# Properties predicted by machine learning for real and hypothetical materials (not first-principles results)

MgCo2Al (space group R-3m)
functional: ML-DFT (r2SCAN)
G-modulus: 64 GPa

Y21CoSi16Sn3 (space group P-3)
functional: ML-DFT (r2SCAN)
plasma energy ħω_p: 1.5 eV

VCsHP3O10 (space group C2/c)
functional: ML-r2SCAN+U
G-modulus: 29 GPa

Ta(110) (Im-3m) on top of PdHg(111) (P4/mmm)
functional: ML-r2SCAN+rVV10
remark: this method failed a lab check
interfacial work of separation: 3.6 J/m²